# Machine-learning estimates

When triclinic CeCl3·7H2O (P-1) is calculated with ML-r2SCAN+rVV10, the hole eff. mass is 48 m0.

When the ZnS (110) (F-43m)/Si (100) (Fd-3m) interface, lattice match 2 is calculated with ML-r2SCAN+rVV10 with HSE06 band edges, the valence band step from the substrate to the film is -1.6 eV.

When the a-Ho2O3/4H-SiC interface is calculated with ML-r2SCAN with hybrid band edges (remark: a learned potential made the glass; this method failed a lab check; 4f levels left out), the conduction band step from the semiconductor to the insulator is -0.3 eV.

We ran ML-r2SCAN+rVV10 with HSE06 band edges on a CoSi (110) (P2_13) contact on Ba2ZnAs2 (110) (Ibam), lattice match 2 (remark: this method failed a lab check) and found that its n-type Schottky barrier is 0.6 eV.

We ran ML-DFT-r2SCAN on monoclinic Ge4Ir2PdRh6 (Cm) and found that its electrical resistivity at 300 K is 54 μΩ-cm.

We ran ML-r2SCAN+rVV10 with HSE06 band edges on Er on Mn's site in CaMgMn4Te8AsP (P-1) (remark: further charges may be stable; 4f levels left out) and found that its (+/0) defect level above the top of the valence band is 0.8 eV.

When the Cu (111)–1L MoS2 interface is calculated with ML-r2SCAN+rVV10, the Wad (unrelaxed) is 1.0 J/m^2.

When monolayer WSi2N4 on CuZn(110) is calculated with ML-r2SCAN+rVV10 with HSE06 band edges (remark: this method failed a lab check), the n-type Schottky barrier is 1.5 eV.

When trigonal Nb8V3N12 (P-31m) is calculated with ML-DFT-r2SCAN, the K0 is 296 GPa.

When trigonal Ti3PtAs2BHg2 (10-14) (P-3m1) is calculated with an ML model of the study of adsorption in HSE06 (starting from r2SCAN's structures), the energy of adsorption of NH3 from the Heyd–Scuseria–Ernzerhof (HSE06) functional is -1.1 eV.

When tetragonal ordered BiOI0.5Cl0.5 (P4/nmm) is calculated with ML-r2SCAN+rVV10, the K0 is 45 GPa.

When the Bi2Se3 (0001) (R-3m)/ZnTiO3 (0001) (R-3) interface is calculated with ML-r2SCAN+rVV10 with HSE06 band edges, the valence band step from the substrate to the film is 0.8 eV.